Estimated by a model fitted to DFT

Ba on Ge's site next to Sr on Ge's site in rutile GeO2 (P42/mnm) was studied in surrogate HSE06, where its binding energy (positive if they attract) (Ba_Ge(-2) + Sr_Ge(-2) → Ba_Ge–Sr_Ge(-4)) equals -0.77 eV.
Within ML-estimated r2SCAN, Ni_N–V_N pair in rock-salt TiN is found to have a migration barrier of 3.34 eV.
The Sn_Hf-H_i pair in monoclinic HfO2 was studied in surrogate HSE06, where its complex binding energy with E_F at the host's own trapped hole's level equals 0.05 eV.
The Li_Al-Y_Al complex in sapphire (Al2O3) was studied in ML-estimated HSE06, where its fixed-charge binding energy for Li_Al(-2) + Y_Al(0) → Li_Al–Y_Al(-2) equals 0.24 eV.
Within ML-HSE06, Sc in place of one Ga atom next to Y substituting for Ga in wurtzite GaN (P63mc) is found to have a binding energy (positive if they attract) (between neutral defects) of 0 eV.
Within surrogate HSE06, a complex of hafnium at a silicon site and selenium in place of one oxygen atom in low quartz (SiO2) is found to have a binding energy for all-neutral constituents of 0.08 eV.
A S_O substitution paired with Zr in place of one In atom in bixbyite In2O3 (Ia-3) was studied in ML-predicted HSE06 (remark: shallow levels aren't counted), where its energy of the +7/+5 transition below the conduction band bottom equals 2.07 eV.
Cl on O's site next to Hf on Zr's site in monoclinic ZrO2 (P21/c) was studied in ML-predicted HSE06, where its charge-conserving binding energy for Cl_O(-1) + Hf_Zr(0) → Cl_O–Hf_Zr(-1) equals 0.16 eV.
Within estimated r2SCAN, the Ag interstitial [0] in Hf0.5Zr0.5O2 in hafnia's polar orthorhombic form, with Hf and Zr in alternate (001) planes is found to have a kinetic barrier to long-range diffusion of 1.21 eV.
A nearest-neighbor pair of a vacancy on the Zn site and Ga substituting for O in wurtzite ZnO was studied in ML-predicted HSE06 (remark: shallow levels aren't counted), where its +3/+1 ionization level above the VBM equals 1.04 eV.
Within surrogate HSE06, the interstitial Hf atom in charge state +4 in SnO (P4/nmm) (tetragonal) is found to have a hopping barrier for long-range diffusion of 1.27 eV.
Within surrogate HSE06, the Ca_W-Hf_W pair in bulk 2H-WSe2 is found to have a charge-neutral pair binding energy of 0.92 eV.
A single Ni interstitial and Be substituting for Al side by side in zinc-blende AlAs was studied in ML-estimated HSE06, where its reaction energy gain for Be_Al(-1) + Ni_i(+1) → Be_Al–Ni_i(0) equals 0.67 eV.
The Ta_Sn-Cu_i complex in rutile SnO2 was studied in ML-predicted HSE06 (remark: shallow levels aren't counted), where its position of the +3/+2 level above the VBM equals 1.1 eV.
Si migration by the interstitial mechanism in YOF (R-3m) (rhombohedral, charge +2) was studied in ML-r2SCAN, where its rate-limiting migration barrier equals 1.68 eV.
Co on interstitial sites carrying total charge +1 in Cu2O (Pn-3m) (cuprite) was studied in surrogate r2SCAN, where its kinetic barrier to long-range diffusion equals 0.64 eV.
Within surrogate HSE06, the S_Si substitutional defect as a nearest neighbour of a single Li interstitial in SiGe, ordered as zinc blende (the real alloy is random) is found to have a binding energy (positive if they attract) (S_Si(0) + Li_i(+1) + 2 e⁻ → S_Si–Li_i(-1)) of 0.63 eV.
The O_As-O_As pair in zinc-blende GaAs was studied in surrogate HSE06, where its E_B (neutral) equals 1.29 eV.
Within ML-predicted HSE06, the 1NN complex of the V_O defect with In substituting for Y in cubic Y2O3 (Ia-3) (remark: shallow levels aren't counted) is found to have a 0/-1 level, VBM-referenced of 5.09 eV.
A nearest-neighbor pair of an oxygen vacancy and a vacancy on the oxygen site in rock-salt MgO was studied in ML-HSE06 (remark: shallow levels aren't counted), where its +3/+2 transition level relative to the CBM (downward) equals 4.4 eV.
Within estimated HSE06, a nearest-neighbor pair of substitutional Te on the O sublattice and a F_O substitution in bixbyite Sc2O3 (remark: shallow levels aren't counted) is found to have a transition level below conduction band (+1/-1) of 0.76 eV.
Interstitial Cl diffusion in TiO2 (P42/mnm) (rutile, charge +3) was studied in ML-r2SCAN, where its hopping barrier for long-range diffusion equals 1.23 eV.
Be on the In sublattice directly beside the Be_In substitutional defect in InGaZnO4 (P2/m) (an ordered alloy) was studied in estimated HSE06, where its association energy for Be_In(-1) + Be_In(0) → Be_In–Be_In(-1) equals 0.29 eV.
Within surrogate r2SCAN, W_i [+6] in 3C-SiC is found to have a migration barrier of 3.69 eV.